NaLiMg$_{2}$Zn$_{2}$Al$_{2}$Te$_{8}$ in P$\bar{4}$, tetragonal by ML-r2SCANh → ε(0) 8
La$_{2}$SO$_{6}$ in C2/c, monoclinic by ML-r²SCAN → ε(0) 14
K$_{3}$Ge(NO$_{3}$)F$_{6}$ in P$\bar{1}$, triclinic by ML-r²SCAN → ε(0) 5.4
GeBrI in P4/nmm, tetragonal by ML-r2SCAN and r2SCAN+rVV10 → ε(0) 53
CaPd$_{3}$Ti$_{4}$O$_{12}$ in Im$\bar{3}$, cubic by ML-r²SCAN → ε(0) 139
Ho$_{2}$O$_{2}$S in P$\bar{3}$m1, trigonal by ML-r²SCAN → ε(0) 13
Zr$_{2}$(SiN$_{2}$)F$_{6}$ in P4/mbm, tetragonal by ML-r²SCAN → ε(0) 14
KCoH$_{3}$ in P6$_{1}$22, hexagonal by ML-r2SCAN+rVV10 and HSE06 → ε(0) 8
Tl$_{4}$PbCl$_{6}$ in Pbam, orthorhombic by ML-r2SCAN and r2SCAN+rVV10 → ε(0) 19
BaBi$_{2}$O$_{6}$ in P6$_{3}$/mcm, hexagonal by ML-r²SCAN → ε(0) 11
LiCrTiO$_{4}$ in P4$_{3}$22, tetragonal by ML-r2SCAN, with HSE06's ε∞ → ε(0) 16
Be$_{10}$Si$_{3}$O$_{16}$ in P$\bar{4}$, tetragonal by ML-r²SCAN → ε(0) 6.3